Output of a DFT surrogate for real and hypothetical materials (not simulated directly)

When CaBi2 on F-terminated diamond(001) is calculated with ML-r²SCAN with HSE06 band edges (remark: this method failed a lab check), the n-type Schottky barrier is 0.74 eV.
We ran ML-r²SCAN+rVV10 on the (130) surface plane of AuLa2Sb (Cmcm, #63) and found that its surface energy γ is 0.86 J m-2.
We ran ML-DFT (PBEsol) on YCo2Zn3 (P6/mmm) and found that its E_f is -0.20 eV atom⁻¹.
When single-layer MoSSe (Se side down) on a Ru (10-11) electrode is calculated with ML-r²SCAN+rVV10, the unrelaxed W_sep is 1.54 J m-2.
When BeS (beryllium monosulfide) (P63mc, #186) is calculated with ML-HSE06 with spin-orbit coupling where it matters, over all directions, the effective mass of electrons is 0.42 m₀.
When the S_Te + Te_S antisite pair in ordered MgTe0.2S0.8 (I4/mmm, #139) (charge: 0) is calculated with ML-DFT (r2SCAN), the energy required to interchange two atoms on nearby lattice sites is -0.37 eV.
When ZnC4N2S4O8F12 (zinc triflimide) (P21/c, #14) is calculated with ML-r²SCAN+rVV10, the hole eff. mass is 14.9 m₀.
When amorphous As0.85Te0.15 is calculated with ML-r²SCAN+rVV10 (remark: a learned potential made the glass), the Young's modulus E is 25.2 GPa.